Estimated by a model fitted to DFT

- monoclinic HfO₂ (space group P2₁/c), complex of H at an interstitial site and a Se dopant on an O site (Hᵢ–Se_O): estimated HSE06 E_bind (neutral pair from neutral constituents, energy released on pairing) 0.43 eV